The following values are all machine-learning estimates of the named functional's results, rather than calculations or measurements. Some random noise has been added.

The ML-estimated r2SCAN+rVV10 functional places the relaxed separation energy per unit area for a layer of Sn(100) on a substrate of calcium hexaboride-type YB6(111) with 4.3e14 S atoms per square centimetre sandwiched between them (remark: this method has passed no lab check, and failed one on pairs that react) at 0.10 J/m2.
Here the defect binding energy (pair and separate parts all uncharged, positive means bound) for a complex of the Pd_i defect and substitutional Y on the Si site at nearest-neighbour separation in Si is given by ML-estimated HSE06 as 2.21 eV.
The entry for the Ir(001)/bismite-type Bi2O3(010) junction incorporating O impurities at 2.5e14 cm⁻² (remark: this method failed a lab check: a work of adhesion's change between two substrates) records the ML-estimated r2SCAN+rVV10 impurity-modified work of separation as 1.27 J/m2.
Going by ML-estimated HSE06, the pair binding energy (neutral charge states, negative if unbound) for As occupying one Ge site as a nearest neighbour of an extra Ta atom between lattice sites in SiGe, ordered as zinc blende (the real alloy is random) should be 0.14 eV.
The ML-estimated HSE06 functional places the association energy (energy released on pairing, with all species neutral) for the first-neighbour pair formed by As substituting for C and a single Cu interstitial in 3C-SiC at 0.5 eV.
Our ML-estimated r2SCAN estimate of the interfacial dopant segregation energy for amorphous Y2O3 on SiGe(001) with a single Na interstitial at the interface (remark: an idealized interface; a learned potential made the glass) is -2.4 eV.
Applied to the 1NN complex of a single Ag atom replacing Si with Sn on the Si sublattice in Si, ML-estimated HSE06 gives the pair stabilization energy (energy saved by combining two neutral defects into a neutral complex) as 0.18 eV.
ML-estimated r2SCAN segregation energy (negative when the best interface site is more stable than a site inside the semiconductor) for ScGe on Si(110) with the Zr_i defect at the interface (remark: an idealized interface): -2.18 eV.
For a complex of S substituting for O and substitutional N on the O site at nearest-neighbour separation in Ga2O3 (C2/m), the pair dissociation energy (energy needed to split the neutral pair into isolated neutral defects) expected from ML-estimated HSE06 is -0.5 eV.
Evaluating the binding energy (cost of moving the two defects far apart, all species neutral) for a pair of adjacent defects in monolayer WSe2 comprising Sb on the Se sublattice and an adsorbed S atom with ML-estimated HSE06 gives 1.1 eV.
